Predictions of a model fitted to DFT.

ML-r²SCAN run on Y2Pt3AuAl4 (P-4m2) finished: plasma frequency = 4.8 eV
ML-r²SCAN run on Sc8CAs3Se4 (R-3m) finished: plasma frequency = 3.6 eV
ML-r²SCAN run on Sr2PdSn2 (C2/m) finished: plasma frequency = 3.0 eV
ML-r²SCAN run on MnFe3Rh4O4 (P-3m1) finished: plasma frequency = 3.2 eV